ML-r²SCAN gives amorphous La51Sn42Sc7 oxide (remark: a learned potential made the glass) a ΔE_form of -2.80 eV atom⁻¹. ML-r²SCAN+D3 predicts that Ge68Si32 glass (at.%) (remark: a learned potential made the glass) has a ΔE_form of -0.29 eV atom⁻¹. ML-r²SCAN gives non-crystalline SiLaSrYOxNy (Si:La:Sr:Y = 46:39:9:6, O:N = 85:15) (remark: a learned potential made the glass) a ΔE_form of -3.07 eV atom⁻¹. ML-r²SCAN gives Ga0.72Ta0.28O0.89N0.593 glass (remark: a learned potential made the glass) a ΔE_form of -1.78 eV atom⁻¹.